Task: estimate the ML-r2SCAN with HSE06 band edges result for H on O's site in CaY2ZrO6 (R3) (remark: further charges may be stable).
Answer: (+/0) defect level above the top of the valence band 4.9 eV

Task: estimate the ML-DFT-HSE06 result for S on Ga's site in CdGa2S4 (Fd-3m) (remark: further charges may be stable).
Answer: (+/0) defect level above the top of the valence band 1.4 eV

Task: estimate the ML-DFT-HSE06 result for a bromine dopant on a selenium site (Br_Se) in KIrSe2 (P-3m1) (remark: further charges may be stable).
Answer: (+/0) defect level above the top of the valence band 1.2 eV

Q: What does ML-DD-RSH-CAM give for interstitial H in ZnGeO3 (R-3) (remark: further charges may be stable)?
A: The (+/0) defect level above the top of the valence band is 5.8 eV.

Q: What does ML-DD-RSH-CAM give for a germanium dopant on a phosphorus site (Ge_P) in Ba2In5P5 (Pnma) (remark: further charges may be stable)?
A: The (+/0) defect level above the top of the valence band is 0.0 eV.

Q: What does ML-r2SCAN with HSE06 band edges give for an oxygen vacancy (V_O) in Sr2Ge3O8 (P21/c) (remark: further charges may be stable)?
A: The (+/0) defect level above the top of the valence band is 2.2 eV.

Q: What does ML-DFT-HSE06 give for a hydrogen interstitial defect (H_i) in MgTi2O2(PO4)2 (P21/c) (remark: further charges may be stable)?
A: The (+/0) defect level above the top of the valence band is 3.7 eV.

Q: What does ML-DFT-HSE06 give for a carbon dopant on a nitrogen site (C_N) in nitrogen pentoxide (Pmmn) (remark: further charges may be stable)?
A: The (+/0) defect level above the top of the valence band is 0.9 eV.

Task: estimate the ML-DFT-HSE06 result for Ga on P's site in NaP (P212121) (remark: further charges may be stable).
Answer: (+/0) defect level above the top of the valence band 0.2 eV

Q: What does ML-r2SCAN with HSE06 band edges give for O vacancy in RbNbO3 (Amm2) (remark: further charges may be stable)?
A: The (+/0) defect level above the top of the valence band is 3.5 eV.

Q: What does ML-r2SCAN with HSE06 band edges give for a sulfur dopant on an arsenic site (S_As) in BeAs2 (C2/c) (remark: further charges may be stable)?
A: The (+/0) defect level above the top of the valence band is 0.5 eV.

Q: What does ML-DFT-HSE06 give for a phosphorus vacancy (V_P) in Ra2CaP2 (Ibam) (remark: further charges may be stable)?
A: The (+/0) defect level above the top of the valence band is 1.5 eV.

Q: What does ML-r2SCAN with HSE06 band edges give for a fluorine dopant on an oxygen site (F_O) in NaAcO2 (C2/c) (remark: further charges may be stable)?
A: The (+/0) defect level above the top of the valence band is 4.4 eV.

Task: estimate the ML-r2SCAN with HSE06 band edges result for a phosphorus dopant on a gallium site (P_Ga) in Ga2Si2O7 (C2/m) (remark: further charges may be stable).
Answer: (+/0) defect level above the top of the valence band 4.5 eV

Q: What does ML-DD-RSH-CAM give for a magnesium dopant on a lanthanum site (Mg_La) in lanthanum(III) molybdate (Pbcn) (remark: further charges may be stable)?
A: The (+/0) defect level above the top of the valence band is 2.1 eV.

Q: What does ML-r2SCAN with HSE06 band edges give for a nitrogen dopant on an oxygen site (N_O) in Cu2ScGaO4 (P-3m1) (remark: further charges may be stable)?
A: The (+/0) defect level above the top of the valence band is 0.1 eV.